a-HfO2–Sc2O3–GeO2 (70.7 mol% HfO2, 19.8 mol% Sc2O3, 9.6 mol% GeO2) by ML-r²SCAN (remark: a learned potential made the glass) → εs 18.6